Estimated by a model fitted to DFT

According to ML-r2SCAN+rVV10, Pm-3m TmIn3(111) on I4/mcm Fe2B(211) has a work of separation of 2.6 J/m².